Estimates, from a fitted model

# ML-estimated Debye temperature [K]; ML-estimated melting point [kelvin]; ML-estimated modulus of rigidity [GPa]; ML-estimated linear thermal expansion coefficient [×10⁻⁶ K⁻¹]; ML-estimated formation enthalpy [eV/atom]
SiH0.08F3.92: 249 263 8.7 28 -3.29
Li3Ca4Ni2Sb2As3: 288 1370 31.8 18 -0.91
Ge3LaPt: 278 1545 47.3 13 -0.79
Cr2.04Se2.85S0.15: 282 1375 37.4 11 -0.71
Li2Zn3Se4H8O16: 344 686 19.6 22 -1.27
KSi13: 514 1276 49.3 7.3 -0.04
Li0.2Zn0.4Cd0.6Sb2: 192 726 18.3 12 -0.13
Ag7S4 (Pnma): 179 1056 16.1 21 -0.11
RuSb3: 269 1266 58 9 -0.23
VSiCl3: 226 741 12.5 22 -1.37
Sc3AlCS: 552 1959 73 10 -1.23
CeNiO2: 380 1950 62 13 -2.58
V3IrC2 (P6_3/mmc): 558 2337 143 7.2 -0.53
Ti0.93V0.07S (P6_3/mmc): 529 1995 81 12 -1.48
Mg3Sb0.995Bi0.8458As0.1492Te0.01: 206 1167 15.6 20 -0.45
NbBS4: 316 1224 23.6 12 -0.82
LaCoSb: 247 1544 34.7 13 -0.76
Fe0.4Co0.6Ge2: 400 1065 73 15 -0.11
Mn2.261Ba0.399Rh5B2: 347 1702 82 10 -0.46
Hf0.62Zr0.38B2: 771 3532 244 5.8 -1.10
SrI: 144 1171 10.2 33 -1.59
CeNi2C2 (Fddd): 379 1699 62 10 -0.36
K2RbH6N3 (P4_2/m): 278 540 10.7 28 -0.34
PrCoB5O10: 688 1438 81 8 -2.75